{"formula": "Bi₂Se₃(0001) with an Ag(111) overlayer", "xc": "ML-r2SCAN+rVV10 with HSE06 band edges", "remark": "this method failed a lab check", "electron barrier height [eV]": -0.97}
{"formula": "monoclinic P₄ON₆", "sg": "Pc", "case": "(103̄) slab", "xc": "ML-DFT-r2SCAN", "valence band maximum below the vacuum level [eV]": 7.07}
{"formula": "Ta12Ti10Ga5Sn6", "sg": "P-1", "case": "Sn migration by the vacancy mechanism, path: the easiest", "xc": "ML-r2SCAN on a learned potential's paths", "migration energy [eV]": 1.82}
{"formula": "orthorhombic In₂Ga₄Ru", "sg": "Immm", "xc": "ML-DFT-r2SCAN", "plasma frequency [eV]": 4.40}
{"formula": "monoclinic Rb₂Sr₄Ta₂I₂O₁₇", "sg": "Pc", "xc": "ML-DFT-r2SCAN", "G [GPa]": 40.9}
{"formula": "cubic TaNb₂W", "sg": "F4̄3m", "case": "v_{Nb}×, in the niobium-rich limit", "xc": "ML-DFT-r2SCAN", "formation energy E_f [eV]": 2.97}
{"formula": "monoclinic ordered K₈.₅Rb₈.₅Al₅O₁₆", "sg": "Cm", "xc": "ML-r2SCAN+U", "CBM effective mass [m0]": 0.49}
{"formula": "amorphous In66Sc19Ti15 oxide", "xc": "ML-r2SCAN+rVV10", "remark": "a learned potential made the glass", "Young's modulus E [GPa]": 114}
{"formula": "Zr₃Ir/In₂AsP(001) contact", "xc": "ML-DFT-r2SCAN", "interfacial energy [J/m^2]": -0.80}
{"formula": "tetragonal Hf₂RhAu", "sg": "P4/mmm", "xc": "ML-DFT-r2SCAN", "plasma frequency [eV]": 5.65}
{"formula": "SrSi₆N₈(100) with a TiRu(110) overlayer", "xc": "ML-r2SCAN+rVV10 with HSE06 band edges", "remark": "this method failed a lab check", "electron barrier height [eV]": 1.74}
{"formula": "monoclinic Ag₂HgSiSe₃S", "sg": "Cm", "xc": "ML-DFT-r2SCAN", "G [GPa]": 14.0}
{"formula": "Ta(110) on Si-ended La2SiO5(010) (X1 oxyorthosilicate structure)", "xc": "ML-r2SCAN+rVV10", "remark": "this method failed a lab check", "interface separation energy [J/m^2]": 1.45}
{"formula": "triclinic Nd₃SmCu₄O₁₂", "sg": "P1̄", "case": "(111̄) slab, from the bulk band edges", "xc": "ML-DFT-HSE06", "remark": "4f levels left out", "valence band maximum below the vacuum level [eV]": 6.81}
{"formula": "cubic Sr₂RhH₆", "sg": "Fm3̄m", "case": "(111) slab", "xc": "ML-RPBE", "adsorption energy of atomic oxygen at the GGA-RPBE level [eV]": -0.28}
{"formula": "triclinic FeNb₃", "sg": "P1̄", "case": "(120) slab", "xc": "ML-DFT-r2SCAN", "work function φ [eV]": 4.13}
{"formula": "a-Si₀.₆₈Y₀.₂₂Ti₀.₁O₁.₀₂₅N₀.₅₇₇", "xc": "ML-DFT-r2SCAN", "remark": "a learned potential made the glass", "formation energy [eV atom⁻¹]": -2.40}
{"formula": "triclinic BeMoSiO₆", "sg": "P1", "case": "(011̄) slab, from the bulk band edges", "xc": "ML-DFT-HSE06", "valence band maximum below the vacuum level [eV]": 9.60}
{"formula": "NaCeP2S6", "sg": "P-1", "xc": "ML-DFT-r2SCAN", "electronic contribution to the dielectric constant from r2SCAN": 5.00}
{"formula": "monoclinic Cs₂Rb₄Pu₃U₂S₁₂", "sg": "C2/m", "case": "(201̄) slab", "xc": "ML-r2SCAN+rVV10", "surface formation energy [J/m^2]": 0.47}
{"formula": "Mo₈₀Zr₁₀Hf₁₀ amorphous alloy", "xc": "ML-DFT-r2SCAN", "remark": "a learned potential made the glass", "ρ [g/cm^3]": 10.00}
{"formula": "triclinic RbMg₇Cd₇GaTe₁₆", "sg": "P1̄", "case": "at T = 300 K", "xc": "ML-r2SCAN+rVV10", "lattice thermal conductivity without isotope scattering [W/mK]": 0.67}
{"formula": "tetragonal AlAsS₄", "sg": "I4̄", "xc": "ML-r2SCAN+rVV10", "heat of formation [eV atom⁻¹]": -0.51}
{"formula": "tetragonal Na₃Si₉SbSe₃O₄", "sg": "I4̄2m", "xc": "ML-GW (G₀W₀@r2SCAN)", "predicted band gap E_g [eV]": 2.23}